ML estimates for materials that may not exist:

[ML-r2SCAN] Sn₃AgCa₃ (C2/m): E_coh (SOC) = 3.28 eV atom⁻¹
[ML-r2SCAN] ScTi2Ir4Zn (R-3m): E_coh (SOC) = 5.90 eV atom⁻¹
[ML-r2SCAN] Pd₈GeBa₂ (Cmmm): E_coh (SOC) = 4.23 eV atom⁻¹
[ML-r2SCAN] Re₂Sn₃S₃ (R-3): E_coh (SOC) = 4.33 eV atom⁻¹
[ML-r2SCAN] BaRu4In6 (I-42m): E_coh (SOC) = 3.74 eV atom⁻¹
[ML-r2SCAN] SnRhCu₂ (P4/mmm): E_coh (SOC) = 4.16 eV atom⁻¹
[ML-r2SCAN] Ga₈Ir (Cmce): E_coh (SOC) = 3.26 eV atom⁻¹
[ML-r2SCAN+rVV10] AgGeTe₄ (P2₁/m): E_coh (SOC) = 2.67 eV atom⁻¹